Machine-learning estimates for possibly hypothetical materials (not calculations).

Calculations on Fe<sub>2</sub>O<sub>3</sub> (0001) [R-3c] with a ScS (100) [Fm-3m] overlayer with ML-r2SCAN+rVV10 (remark: this method failed a lab check) yield a work of separation of 2.45 J/m2. With ML-r2SCAN+rVV10, we obtain for AlF<sub>3</sub> (01-12) [R-3c] with a CsF (100) [Fm-3m] overlayer (remark: this method failed a lab check) a work of separation of 0.20 J/m2. Calculations on R-3m CsICl2(01-12) on P6/mmm La10Si8O3(10-10) with ML-r2SCAN+rVV10 (remark: this method failed a lab check) yield a work of separation of 1.74 J/m2. With ML-r2SCAN+rVV10, we obtain for Ni<sub>2</sub>B (211) [I4/mcm] with a BaSe (100) [Fm-3m] overlayer, coincidence cell 4 (remark: this method failed a lab check) a work of separation of 1.32 J/m2.